{"compound": "lanthanum monosilicide/diamond (111) interface", "method": "ML-r²SCAN with HSE06 band edges", "remark": "this method failed a lab check", "Schottky barrier Φp [eV]": 1.43}
{"compound": "amorphous Si0.73W0.2Al0.07OxNy (N/(N+O) = 0.17)", "method": "ML-r²SCAN+rVV10", "remark": "a learned potential made the glass", "average cation coordination": 4.22}